Surrogate-model predictions for real and hypothetical materials

With ML-r2SCAN+rVV10, we obtain for rhombohedral CsLuS$_{2}$ (space group R$\bar{3}$m) (evaluated at temperature T = 300 K) an isochoric heat capacity Cv of 1.42 MJ/(m³ K). With ML-DFT (r2SCAN), we obtain for LaScO3 (space group Pnma) (at 300 K) an isochoric heat capacity Cv of 2.52 MJ/(m³ K). With ML-r2SCAN+rVV10, we obtain for orthorhombic Sr$_{2}$BiFeS$_{5}$ (space group Pnma) (evaluated at temperature T = 300 K) an isochoric heat capacity Cv of 1.57 MJ/(m³ K). Calculations on monoclinic ScGa$_{2}$AlS$_{6}$ (space group C2/c) (evaluated at temperature T = 300 K) with ML-DFT (r2SCAN) yield an isochoric heat capacity Cv of 1.83 MJ/(m³ K).